Machine-learning estimates, not calculations

estimated r2SCAN+rVV10 run on F-43m ScNiBi(110) on Pnma GdScO3(100) finished: work per unit area to separate the interface into two free surfaces = 1.35 J/m2
estimated r2SCAN+rVV10 run on Fe(110) on MgCO3(10−14) (calcite structure) (remark: this method failed a lab check: a work of adhesion's change between two substrates) finished: reversible work per unit area to separate the interface into two free surfaces = 0.64 J/m2
estimated r2SCAN+rVV10 run on Y3Ge4(001) [Cmcm]/CaSnO3(01-12) [R-3] stack (remark: this method failed a lab check: work of separation) finished: work per unit area to separate the interface into two free surfaces = 2.22 J/m2
estimated r2SCAN+rVV10 run on TiPtGe(110) [F-43m]/Cu2ZnSiTe4(110) [I-42m] stack finished: work per unit area to separate the interface into two free surfaces = 1.74 J/m2
estimated r2SCAN+rVV10 run on Pt(111) [Fm-3m]/NbGa3(101) [I4/mmm] stack finished: work per unit area to separate the interface into two free surfaces = 4.21 J/m2
estimated r2SCAN+rVV10 run on C2/c Cu6Sn5(001) on Cmcm YSi(001) finished: work per unit area to separate the interface into two free surfaces = 2.13 J/m2
estimated r2SCAN+rVV10 run on P6/mmm FeSn(0001) on P312 SrGeTeO6(11-20) (remark: this method failed a lab check: work of separation) finished: work per unit area to separate the interface into two free surfaces = 2.49 J/m2
estimated r2SCAN+rVV10 run on Nb5B6(010) [Cmmm]/TaSi2(10-10) [P6422] stack finished: work per unit area to separate the interface into two free surfaces = 4.41 J/m2
estimated r2SCAN+rVV10 run on Pbam Y4C5(110) on Pm-3m YMg(100) finished: work per unit area to separate the interface into two free surfaces = 1.98 J/m2
estimated r2SCAN+rVV10 run on TaSe3(001) [P21/m]/Ru(0001) [P63/mmc] stack finished: work per unit area to separate the interface into two free surfaces = 2.04 J/m2
estimated r2SCAN+rVV10 run on Pnma HfSi(001) on Cmc21 Rb2Se3(110) (remark: this method failed a lab check: work of separation) finished: work per unit area to separate the interface into two free surfaces = 1.26 J/m2
estimated r2SCAN+rVV10 run on P42/mnm RuO2(110) on Cmmm Ta5B6(010) finished: work per unit area to separate the interface into two free surfaces = 3.85 J/m2
estimated r2SCAN+rVV10 run on I4/mmm In(001) on P-1 HfZrO4(101) [baddeleyite (-101)] (remark: this method failed a lab check: work of separation) finished: work per unit area to separate the interface into two free surfaces = 0.75 J/m2
estimated r2SCAN+rVV10 run on HfB2(0001) [P6/mmm]/LaInO3(100) [Pnma] stack (remark: this method failed a lab check: work of separation) finished: work per unit area to separate the interface into two free surfaces = 3.78 J/m2
estimated r2SCAN+rVV10 run on Fe3O4(100) [Fd-3m]/BeTe(100) [F-43m] stack (remark: this method failed a lab check: work of separation) finished: work per unit area to separate the interface into two free surfaces = 1.52 J/m2
estimated r2SCAN+rVV10 run on Cr5B3(001) [I4/mcm]/K3OI(100) [Pm-3m] stack (remark: this method failed a lab check: work of separation) finished: work per unit area to separate the interface into two free surfaces = 2.1 J/m2
estimated r2SCAN+rVV10 run on Pm-3m CoAl(110) on Pa-3 RuTe2(110) (remark: this method failed a lab check: work of separation) finished: work per unit area to separate the interface into two free surfaces = 1.85 J/m2
estimated r2SCAN+rVV10 run on Ca(111) bonded to AlPO4(10−12) (remark: this method failed a lab check: a work of adhesion's change between two substrates) finished: reversible work per unit area to separate the interface into two free surfaces = 1.66 J/m2
estimated r2SCAN+rVV10 run on Ti(0001) bonded to BaO-terminated BaTiO3(001) (remark: this method failed a lab check: a work of adhesion's change between two substrates) finished: reversible work per unit area to separate the interface into two free surfaces = 1.4 J/m2
estimated r2SCAN+rVV10 run on P63/mmc AuSn(10-10) on P4/nmm Ta2Se(001) finished: work per unit area to separate the interface into two free surfaces = 0.58 J/m2
estimated r2SCAN+rVV10 run on P63/mcm Y5Si3(0001) on P-3m1 SrZn2As2(0001) (remark: this method failed a lab check: work of separation) finished: work per unit area to separate the interface into two free surfaces = 1.95 J/m2
estimated r2SCAN+rVV10 run on TiSe(10-10) [P63/mmc]/LiB3O5(100) [Pna21] stack (remark: this method failed a lab check: work of separation) finished: work per unit area to separate the interface into two free surfaces = 0.56 J/m2
estimated r2SCAN+rVV10 run on Cd(0001) [P63/mmc]/Al(100) [Fm-3m] stack finished: work per unit area to separate the interface into two free surfaces = 1.2 J/m2
estimated r2SCAN+rVV10 run on Pb(100) [Fm-3m]/Ge4As2Te7(0001) [R-3m] stack (remark: this method failed a lab check: work of separation) finished: work per unit area to separate the interface into two free surfaces = 0.48 J/m2
estimated r2SCAN+rVV10 run on Y2BiO2(101) [I4/mmm]/Pt3Ge2(101) [Pnma] stack finished: work per unit area to separate the interface into two free surfaces = 1.59 J/m2
estimated r2SCAN+rVV10 run on Tc(0001) [P63/mmc]/RbCaF3(100) [Pm-3m] stack (remark: this method failed a lab check: work of separation) finished: work per unit area to separate the interface into two free surfaces = 0.65 J/m2
estimated r2SCAN+rVV10 run on ScPd3(110) [Pm-3m]/La2O3(110) [Ia-3] stack (remark: this method failed a lab check: work of separation) finished: work per unit area to separate the interface into two free surfaces = 2.07 J/m2
estimated r2SCAN+rVV10 run on TaTe4(100) [P4/mcc]/InGaP2(100) [P-4m2] [zincblende (110)] stack (remark: this method failed a lab check: work of separation) finished: work per unit area to separate the interface into two free surfaces = 0.45 J/m2
estimated r2SCAN+rVV10 run on P-6m2 WN(10-10) on R-3m KDyS2(10-14) (remark: this method failed a lab check: work of separation) finished: work per unit area to separate the interface into two free surfaces = 0.65 J/m2
estimated r2SCAN+rVV10 run on Pnma SrZrO3(001) on R-3 Ba2BiSbO6(11-20) finished: work per unit area to separate the interface into two free surfaces = 2.28 J/m2
estimated r2SCAN+rVV10 run on Ag2F(01-11) [P-3m1]/ZnSe(110) [F-43m] stack (remark: this method failed a lab check: work of separation) finished: work per unit area to separate the interface into two free surfaces = 0.76 J/m2
estimated r2SCAN+rVV10 run on TaN(11-20) [P-6m2]/MoO2(100) [P21/c] stack finished: work per unit area to separate the interface into two free surfaces = 3.45 J/m2